Thanks — so CoRh₂ has an ML-estimated formation enthalpy of 0.15 eV/atom, right?
Thanks — so SnRu [Pm3̄m] has an ML-estimated Poisson's ratio of 0.33, right?
Thanks — so EuTe₀.₉₂Se₀.₀₈ has an ML-estimated bandgap of 1.74 electronvolts, right?
Thanks — so P6̄2m Y₈Se has an ML-estimated in-plane lattice constant of 8.68 Å, right?